crystal; space group; case; functional; remark; transition level above valence band (+1/0) [eV]
NaAgXeO2; P-1; interstitial O; ML-hybrid DFT (HSE06); further charges may be stable; 0.34
orthorhombic K2RbNaSe2; C222_1; native K interstitial; ML-r2SCAN+rVV10 with HSE06 band edges; further charges may be stable; 2.89
monoclinic InVO4; P2/c; substitutional Mo on the vanadium site; ML-r2SCAN with HSE06 band edges; further charges may be stable; 2.54
MgCuP; Pnma; interstitial H; ML-r2SCAN with HSE06 band edges; further charges may be stable; 0.40
SmOF; R-3m; interstitial Sm; ML-DD-RSH-CAM; "further charges may be stable; 4f levels left out"; 6.41
trigonal CaY3Si8CN13; P3; substitutional vanadium on the Ca site; ML-hybrid DFT (HSE06); further charges may be stable; 1.84
cubic HfW2O8; P2_13; substitutional Se on the O site; ML-r2SCAN with HSE06 band edges; further charges may be stable; 2.11
monoclinic C2H5NaO6P2Zn; P2_1/c; substitutional N on the O site; ML-hybrid DFT (HSE06); further charges may be stable; 0.38
hexagonal WHfSe2S2; P-6m2; substitutional F on the S site; ML-r2SCAN+rVV10 with HSE06 band edges; further charges may be stable; 0.69
orthorhombic CaMg2As2; Pbam; As on the Mg site; ML-r2SCAN with HSE06 band edges; further charges may be stable; 0.87
tetragonal KCdSb; P4/nmm; substitutional In on the Cd site; ML-r2SCAN+rVV10 with HSE06 band edges; further charges may be stable; 0.35
ZnInGaTe2S2; C2; interstitial Te; ML-r2SCAN with HSE06 band edges; further charges may be stable; 0.64
tetragonal TlMg2AgS4; I-42m; substitutional Zn on the Tl site; ML-hybrid DFT (HSE06); further charges may be stable; 0.20
rhombohedral Si3(NiO4)2; R-3m; native O interstitial; ML-DD-RSH-CAM; further charges may be stable; 2.47
spinel ZnSc2O4; -; substitutional F on the O site; ML-hybrid DFT (HSE06); further charges may be stable; 4.88
monoclinic Ba2GeTe2Se2; P2_1/m; substitutional Sb on the Ge site; ML-DD-RSH-CAM; further charges may be stable; 0.85
triclinic Be2Al3BS8; P1; B on the Be site; ML-r2SCAN with HSE06 band edges; further charges may be stable; 2.94
orthorhombic SrCa3Y8Ti4O24; Pna2_1; O vacancy defect; ML-DD-RSH-CAM; further charges may be stable; 5.15
Hf2ON2; I4/mmm; O on N's site; ML-r2SCAN with HSE06 band edges; further charges may be stable; 2.99
trigonal Sr6Pb9S5O30; P3m1; O vacancy defect; ML-r2SCAN with HSE06 band edges; further charges may be stable; 1.78
monoclinic Na3CeCdSiS6; Pc; Cd on the Na site; ML-hybrid DFT (HSE06); further charges may be stable; 2.52
polar orthorhombic ZrO2; -; substitutional Nb on the Zr site; ML-PBE0; further charges may be stable; 3.89
cubic GdBi3O6; Pa-3; native Gd interstitial; ML-r2SCAN with HSE06 band edges; further charges may be stable; 3.02
orthorhombic MgSeO3; Pnma; substitutional Sc on the Mg site; ML-r2SCAN with HSE06 band edges; further charges may be stable; 3.51
CuInSiS4; I-4; N on S's site; ML-r2SCAN with HSE06 band edges; further charges may be stable; 0.28
MgSe; P63mc; I on Se's site; ML-hybrid DFT (HSE06); further charges may be stable; 3.63
SnHPO4; P21/c; Cl on O's site; ML-r2SCAN+rVV10 with HSE06 band edges; further charges may be stable; 2.58
orthorhombic Bi2S3; Fddd; substitutional Br on the S site; ML-r2SCAN with HSE06 band edges; further charges may be stable; 1.44
tetragonal AgZn2GaO4; I-42m; substitutional Sr on the Ag site; ML-hybrid DFT (HSE06); further charges may be stable; 1.59
monoclinic FeCoSb4; C2/m; substitutional Ni on the Co site; ML-r2SCAN with HSE06 band edges; further charges may be stable; 0.34
tetragonal KRbUS4; I4/mmm; substitutional C on the S site; ML-r2SCAN with HSE06 band edges; further charges may be stable; 0.92
tetragonal Cd2SnSiAs4; I-4; substitutional B on the Si site; ML-hybrid DFT (HSE06); further charges may be stable; 0.01